Approximate values: calculated results with some random noise added.

Result for Zn_Ge or Zn_Si at the Si$_{0.5}$Ge$_{0.5}$/Si(001) interface (1.69×10¹⁴ per cm²) (remark: the alloy is an ordered stand-in), approximate r2SCAN level, energy relative to the main interface site (in place of Si, in the sixth atomic layer of Si): 0.44 eV.
Modelling a platinum monogermanide/zinc oxide (000$\bar{1}$) Schottky junction (remark: this method failed its lab check) with approximate r2SCAN with HSE06 band edges, one finds that the hole barrier is about 0.91 eV.
Entry for the N$_\text{As}$–V$_\text{As}$ complex in cubic gallium(III) arsenide (remark: N_As–v_As can rearrange into a lower defect): approximate HSE06 metastable transition level below conduction band (0/-1) = 0.4 eV.
Checked the approximate HSE06 segregation energy (from the interior of In0.5Ga0.5As) for an interstitial chlorine atom at the interface of In$_{0.5}$Al$_{0.5}$As grown on (001)-oriented In$_{0.5}$Ga$_{0.5}$As (1.44×10¹⁴ per cm²) and got -0.22 eV.
For reference, the approximate HSE06 migration barrier (along [0 0 1]) for H migration by the interstitial mechanism in AlN (P63mc, wurtzite, charge -1) is about 1.9 eV.
The approximate PBE0 functional places the binding energy (positive if they attract) (Cl_O(+1) + Si_Al(-2) → Cl_O–Si_Al(-1)) for the Cl$_\text{O}$–Si$_\text{Al}$ complex in α-aluminum oxide (remark: some electrons of Si_Al(-2) may be the host's own) at about 2.12 eV.
At the approximate HSE06 level, the segregation energy (from the interior of Al0.25Ga0.75As) for Fe in place of Al or Ga at the interface of Al0.25Ga0.75As on GaAs(001) (1.56×10¹⁴ per cm²) is 0.0 eV.
Applied to Si migration by the interstitial mechanism in AlN (P63mc, wurtzite, charge +4) (remark: r2SCAN's barrier changed by +0.40 eV from the smaller supercell to the larger, so it may not be converged in the cell's size), approximate r2SCAN gives the upper bound on the migration barrier (in all three dimensions) as 2.95 eV.
According to approximate HSE06, the binding energy (positive if they attract) (C_Si(0) + Cu_i(-1) → C_Si–Cu_i(-1)) for the C$_\text{Si}$–Cu$_\text{i}$ complex in alpha-quartz silicon dioxide (remark: the host may rearrange around C_Si–Cu_i(-1); C_Si–Cu_i can rearrange into a lower defect; the host may rearrange around Cu_i(-1)) equals about 1.93 eV.
